Surrogate-model predictions

Compound	Theory	Remark	W_sep [J/m2]
P-3m1 MgAl2C2 (10-11)/Cmc2_1 Bi2GeO5 (110) junction	ML-predicted r²SCAN+rVV10	-	1.48
P6_3/mmc Hf (10-11)/Fm-3m TbTe (100) junction	ML-predicted r²SCAN+rVV10	-	1.84
P6_3mc InN (11-20)/Imma Zn2SnO4 (001) [spinel (100)] junction	ML-predicted r²SCAN+rVV10	-	1.86
F-43m ScNiSb (110)/R3m CsGeI3 (11-20) junction	ML-predicted r²SCAN+rVV10	-	1.36
Fm-3m Fe3Al (100)/P6_3/mmc Dy (10-10) junction	ML-predicted r²SCAN+rVV10	-	3.15
P4/mmm MnGa (001)/Fm-3m ZrO2 (110) junction	ML-predicted r²SCAN+rVV10	this method failed a lab check: work of separation	1.73
Fm-3m AgBr (110)/F-43m AlAs (110) junction	ML-predicted r²SCAN+rVV10	-	1.13
Pnma SrRuO3 (010)/Pm-3m TiRe (100) junction	ML-predicted r²SCAN+rVV10	-	5.17
Fm-3m YH2 (110)/P4_2/mnm RuO2 (110) junction	ML-predicted r²SCAN+rVV10	-	3.86
P4/mmm TiAl (110)/Pbam Bi2Al4O9 (001) junction	ML-predicted r²SCAN+rVV10	this method failed a lab check: work of separation	1.32
P4_2/mnm CoGa3 (001)/Fm-3m LaMg3 (111) junction	ML-predicted r²SCAN+rVV10	-	2.92
Cmmm BiTi8O7 (010)/Pm-3m YB6 (110) junction	ML-predicted r²SCAN+rVV10	-	2.47
Fd-3m MgCu2 (100)/I4/mmm NbGa3 (101) junction	ML-predicted r²SCAN+rVV10	-	2.89
R-3m Bi4Se3(0001) on Fm-3m Cs2GeF6(111)	ML-predicted r²SCAN+rVV10	this method failed a lab check: work of separation	0.18
Im-3m Na (100)/P4_2/mnm TiO2 (100) junction	ML-predicted r²SCAN+rVV10	this method failed a lab check: work of separation	1.14
Im-3m Mo (111)/P4_2/mnm CoGa3 (111) junction	ML-predicted r²SCAN+rVV10	-	3.94
Pm-3m AuZn(100) on Fm-3m NdSb(100)	ML-predicted r²SCAN+rVV10	-	1.7
Pm-3m CoGa (110)/Pnnm CaBr2 (110) junction	ML-predicted r²SCAN+rVV10	this method failed a lab check: work of separation	0.34
P4_2/m PdS (101)/Pa-3 RuTe2 (110) junction	ML-predicted r²SCAN+rVV10	-	1.5
Fd-3m ScNi2 (100)/P6_3/mcm Sc5Ge3 (10-10) junction	ML-predicted r²SCAN+rVV10	-	3.23
Pm-3m MgPd (110)/C2/m CuNbO3 (110) junction	ML-predicted r²SCAN+rVV10	this method failed a lab check: work of separation	1.34
Fd-3m MgCu2(110) on Fm-3m GeTe(100)	ML-predicted r²SCAN+rVV10	this method failed a lab check: work of separation	1.72
Ca(111) on NiGe(111) (MnP structure)	ML-predicted r²SCAN+rVV10	this method has passed no lab check, and failed one on pairs that react	2.26
P-3m1 SrMg2As2 (10-11)/P6_3mc CdBr2 (0001) junction	ML-predicted r²SCAN+rVV10	-	0.25